Estimated by a model fitted to DFT

Task: estimate the estimated r2SCAN+rVV10 result for β-Zr2N2S(0001) grown on hexagonal MoTe2(0001).
Answer: work of separation 0.55 J/m^2

Task: estimate the estimated r2SCAN+rVV10 result for hexagonal WB2(0001) grown on tetragonal Ca4As2O(103) (remark: this method failed a lab check: work of separation).
Answer: work of separation 2.45 J/m^2

Task: estimate the estimated r2SCAN+rVV10 result for I4/mcm Ta2Si(211) on Pm-3m SrMg(111).
Answer: work of separation 2.18 J/m^2

Task: estimate the estimated r2SCAN+rVV10 result for tetragonal MnF2(100) grown on orthorhombic RuAs2(010).
Answer: work of separation 0.51 J/m^2

Task: estimate the estimated r2SCAN+rVV10 result for Fm-3m Cu(110) on Pnma Ni3B(010).
Answer: work of separation 4.23 J/m^2

Task: estimate the estimated r2SCAN+rVV10 result for B2O3(01−11) covered by Ag(111) (remark: this method failed a lab check: a work of adhesion's change between two substrates).
Answer: work of separation 0.34 J/m^2

Task: estimate the estimated r2SCAN+rVV10 result for tetragonal Ti5Se4(100) grown on trigonal Sm2O2S(0001) (remark: this method failed a lab check: work of separation).
Answer: work of separation 0.78 J/m^2

Q: What does estimated r2SCAN+rVV10 give for tetragonal Fe2B(001) grown on rhombohedral GeSb2Te4(0001) (remark: this method failed a lab check: work of separation)?
A: The work of separation is 2.03 J/m^2.

Task: estimate the estimated r2SCAN+rVV10 result for orthorhombic Cu3Sn(001) grown on tetragonal Co2B(110).
Answer: work of separation 3.37 J/m^2

Q: What does estimated r2SCAN+rVV10 give for fcc Ag(110) grown on cubic ScPt3(100)?
A: The work of separation is 2.96 J/m^2.

Q: What does estimated r2SCAN+rVV10 give for B2 TiRe(100) grown on trigonal Tm2O2S(0001) (remark: this method failed a lab check: work of separation)?
A: The work of separation is 2.57 J/m^2.

Task: estimate the estimated r2SCAN+rVV10 result for chalcopyrite-type CuPN2(110) grown on hexagonal ZnS(10-10).
Answer: work of separation 0.81 J/m^2

Task: estimate the estimated r2SCAN+rVV10 result for Fm-3m ScSb(100) on Pm-3n V3Si(100).
Answer: work of separation 2.07 J/m^2

Task: estimate the estimated r2SCAN+rVV10 result for cubic FeRh(110) grown on WC-type MoP(10-10).
Answer: work of separation 3.51 J/m^2

Task: estimate the estimated r2SCAN+rVV10 result for hexagonal Ru(10-11) grown on tetragonal BaHI(001) (remark: this method failed a lab check: work of separation).
Answer: work of separation 0.9 J/m^2

Q: What does estimated r2SCAN+rVV10 give for rhombohedral Zr3O(10-11) grown on hexagonal ZnO(11-20) (remark: this method failed a lab check: work of separation)?
A: The work of separation is 3.65 J/m^2.

Q: What does estimated r2SCAN+rVV10 give for bcc W(111) grown on tetragonal TaMoN(001)?
A: The work of separation is 2.68 J/m^2.

Task: estimate the estimated r2SCAN+rVV10 result for cubic ZrIr3(100) grown on tetragonal ZrS(001).
Answer: work of separation 2.76 J/m^2

Task: estimate the estimated r2SCAN+rVV10 result for AlB2-type ThNi2(10-11) grown on orthorhombic Pd3Te2(110).
Answer: work of separation 2.74 J/m^2

Task: estimate the estimated r2SCAN+rVV10 result for tetragonal Ta2B(211) grown on orthorhombic As2SO6(001) (remark: this method failed a lab check: work of separation).
Answer: work of separation 1.79 J/m^2

Q: What does estimated r2SCAN+rVV10 give for Pm-3m LaAlO3(110) on P-31m BaSb2O6(10-12)?
A: The work of separation is 1.63 J/m^2.

Q: What does estimated r2SCAN+rVV10 give for orthorhombic Cu3Sn(021) grown on bcc Na(100)?
A: The work of separation is 1.3 J/m^2.

Q: What does estimated r2SCAN+rVV10 give for P213 RuSi(100) on I41/a BaAu2O4(112)?
A: The work of separation is 3.25 J/m^2.

Q: What does estimated r2SCAN+rVV10 give for Pm-3m ScRh3(110) on Imma Ca3GeO(121) (remark: this method failed a lab check: work of separation)?
A: The work of separation is 2.31 J/m^2.